Ni$_5$ZrPd$_6$ (No. 71) was studied in ML-r2SCAN meta-GGA, where its plasma frequency equals 3.79 eV.